Estimated by a model fitted to DFT

diamond cubic Si [Fd-3m], H on Si's site next to interstitial H
functional: ML-HSE06
remark: shallow levels aren't counted
transition level ε(-/2-) measured down from the CBM: 0.03 eV

polar orthorhombic hafnium dioxide [Pca2₁], Hf-site Re complexed with Hf-site Al
functional: ML-HSE06
binding energy E_b (> 0 is attractive) for Al_Hf⁻ + Re_Hf²⁺ -> (Al_Hf–Re_Hf)⁺: 0.62 eV